Output of a DFT surrogate for known or invented materials (not first-principles results):

Q: What does ML-DFT-r2SCAN give for non-crystalline Co0.68Nb0.24Ca0.08 (remark: a learned potential made the glass; the modulus is about 15% above a fully relaxed glass's)?
A: The E is 115 GPa.

Task: estimate the ML-r2SCAN with HSE06's shift result for Lu0.65Ge0.35O1.675 glass (remark: a learned potential made the glass; this method failed a lab check).
Answer: estimated Tauc optical gap 4.71 eV

Q: What does ML-r2SCAN+D3 give for As0.24Se0.26S0.5 glass (remark: a learned potential made the glass)?
A: The estimated E_g (without band tails) is 1.92 eV.

Task: estimate the ML-DFT-HSE06 result for Rb2Al2O7H6 (space group Aea2, no. 41).
Answer: estimated band gap 6.28 eV

Task: estimate the ML model of the study of adsorption in HSE06+D4 (starting from r2SCAN's structures) result for the (102) surface of CsAu3Si2 (space group Pmmn).
Answer: CO adsorption energy (HSE06+D4) -0.68 eV

Task: estimate the ML-HSE06 + spin-orbit coupling result for AlP0.5Sb0.5/In0.6875Ga0.3125P on GaAs(001) (remark: this method failed a lab check).
Answer: conduction band offset E_c(second layer) − E_c(first layer) -0.02 eV

Q: What does ML-DFT-r2SCAN give for La6Zr3N10 (space group C2/m)?
A: The electron effective mass m* is 0.48 m0.

Task: estimate the ML-DFT-r2SCAN result for Bi5AuBa2 (space group I4mm, no. 107).
Answer: shear elastic modulus 9.6 GPa

Task: estimate the ML-HSE06 + spin-orbit coupling result for the Sn/SiGe (12.5% Ge) heterojunction, (001) orientation, at the in-plane lattice constant of Ge (remark: this method failed a lab check).
Answer: valence band offset E_v(first layer) − E_v(second layer) 0.60 eV

Q: What does ML-r2SCAN+rVV10 give for Zr0.34Ga0.19S0.47 glass (remark: a learned potential made the glass)?
A: The density ρ is 4.87 g/cm3.

Task: estimate the ML-DFT-r2SCAN result for CsRbMgPF8 (space group P-1).
Answer: bulk elastic modulus 24.8 GPa

Task: estimate the ML-DFT-HSE06 result for V2Ti4C3S3 (space group C2/c, no. 15).
Answer: estimated band gap 0.00 eV